Neural-network predictions for real and hypothetical materials (not simulated directly)

Within ML-r²SCAN+rVV10 with HSE06 band edges, a CuZn (110)/BaO-terminated BaTiO3 (001) (cubic perovskite structure) stack is found to have a Φ_Bn of 1.48 eV.